| Compound | Symmetry | Theory | 400–700 nm absorption cross section per volume of a sphere in water in the small-particle limit [μm²/μm³] |
|---|---|---|---|
| La2 Pt4 Sn1 Zn3 | P-4m2, No. 115 | ML-r2SCAN | 21 |
| Hf4Ta4BCN4 | P-31c | ML-r2SCAN | 18 |
| LaMnBN | P4/nmm | ML-r2SCAN | 19 |
| B15 Ta16 | Cmcm, No. 63 | ML-r2SCAN | 13 |
| Li9 Ni3 Sr1 | C2/m, No. 12 | ML-r2SCAN | 24 |
| Ga3 Rh1 | P3, No. 143 | ML-r2SCAN | 10 |
| Al2 Cr1 V5 | I4/mmm, No. 139 | ML-r2SCAN | 10 |
| Co1 Ge2 In3 Sc3 | P-62m, No. 189 | ML-r2SCAN | 9.0 |
| Ga4 Sr1 Zn2 | Immm, No. 71 | ML-r2SCAN | 10 |
| Cu1 Fe1 Mg2 | Fm-3m, No. 225 | ML-r2SCAN | 19 |
| Bi1 F1 Fe2 P1 | I-4m2, No. 119 | ML-r2SCAN | 16 |
| In1 La2 Si2 | P4/mbm, No. 127 | ML-r2SCAN | 13 |